Neither calculated nor measured, every value below is a machine-learned model's estimate of what the named method would find. Some random noise has been added.

With the surrogate HSE06 functional, the defect-pair binding energy (all species neutral, positive for attraction) for one H atom in an interstitial position in the first coordination shell of La at a site normally held by Si in SiGe, ordered as zinc blende (the real alloy is random) works out to 2.52 eV.
We consider H on the Si sublattice next to an interstitial Sc atom in silicon, for which the surrogate HSE06 binding energy (separated minus paired, all defects neutral) is 3.31 eV.
The total binding energy (neutral cluster relative to all its separate neutral parts, positive if bound) obtained with surrogate HSE06 for a vacancy with one Sb and one Ga on neighbouring lattice sites in silicon is about 3.0 eV.
The surrogate HSE06 data give the interstitial trapping energy (energy before capture minus energy after, neutral charge states throughout) for a vacancy whose nearest neighbours include one Te in Ge after capturing one Cu atom in an interstitial position as about 2.57 eV.
This section concerns germanium containing Ru at an interstitial site attached to the Sb2V cluster, whose interstitial binding energy (relative to the existing neutral cluster and a distant neutral interstitial, positive if bound) in surrogate HSE06 is about 3.0 eV.
For a system consisting of the Li_Ge substitutional defect adjacent to the Nb_i defect in SiGe (F-43m), the surrogate HSE06 pair stabilization energy (energy saved by combining two neutral defects into a neutral complex) is 2.09 eV.
Next is Ge (Fd-3m) containing the Co interstitial attached to the dopant-decorated vacancy S3V, where surrogate HSE06 puts the trapping energy (energy released when the neutral cluster binds one more neutral interstitial) at 1.94 eV.
The total binding energy (energy released on assembling the neutral cluster from isolated neutral defects) obtained with surrogate HSE06 for a monovacancy with two S and two Al substituted in its first shell in Si is 7.35 eV.
For a defect pair in SiGe, ordered as zinc blende (the real alloy is random) with Re occupying one Si site next to P at a site normally held by Si, the defect-pair binding energy (all species neutral, positive for attraction) expected from surrogate HSE06 is 1.18 eV.
For reference, the surrogate HSE06 capture energy (drop in energy on adding one neutral interstitial to the neutral cluster) for the complex formed when an interstitial Cr atom joins a vacant site bordered by three B in substitutional positions in silicon is 2.86 eV.
Note on the vacancy-centred Sn2BiV cluster in Si (remark: all defects neutral): overall binding energy with surrogate HSE06 is about 3.5 eV.
Evaluating the sequential binding energy (energy with which the preformed neutral cluster holds one further neutral interstitial) for a vacancy with four S on neighbouring lattice sites in silicon after capturing an extra O atom between lattice sites with surrogate HSE06 gives 1.5 eV.
Result for an extra Ta atom between lattice sites attached to a vacancy whose nearest neighbours include one Te in germanium, surrogate HSE06 level, attachment energy (one extra neutral interstitial joining a neutral cluster, positive if bound): 2.89 eV.
With surrogate HSE06, the pair binding strength (energy by which the neutral pair lies below its separate neutral constituents) for a pair of adjacent defects in SiGe (F-43m) comprising Sb on the Si sublattice and the Pt_Si substitutional defect is about 1.10 eV.
